According to ML-r2SCAN+U, without spin-orbit coupling, over all directions, Tl6Si3Ni4Br2O24 in P-1, No. 2 has an average electron effective mass of 0.47 mₑ.
At the ML-DFT-HSE06 level, Y on O's site in ZnO2 in Pa-3 (remark: further charges may be stable) shows an acceptor ionization energy (0/−) of 2.08 eV.
According to ML-DFT-r2SCAN, Sr5(NbO4)3F in P63/m, No. 176 (remark: without LO-TO splitting) has a highest-frequency Γ mode without LO–TO splitting of 866 cm⁻¹.
According to ML-DFT-r2SCAN, sodium tin antimonide (Na8SnSb4) in Fd-3m, No. 227 has a static dielectric constant κ of 11.1.
At the ML-GW (G0W0@HSE06) level, mercury zinc sulfide (Hg5Zn7S12) in P-43m, No. 215 shows a predicted band gap of 2.21 eV.
At the ML-DFT-r2SCAN level, rubidium copper uranium sulfide (RbCuUS3) in Cmcm, No. 63 shows a predicted band gap of 0.46 eV.
At the ML-r2SCAN+U level, MnFeGeO4 in Pnma, No. 62 (remark: without LO-TO splitting) shows a highest-frequency Γ mode without LO–TO splitting of 784 cm⁻¹.
At the ML-DFT-r2SCAN level, amorphous Ti66Si34 oxide (remark: a learned potential made the glass) shows an energy of formation (E_form) of -2.91 eV atom⁻¹.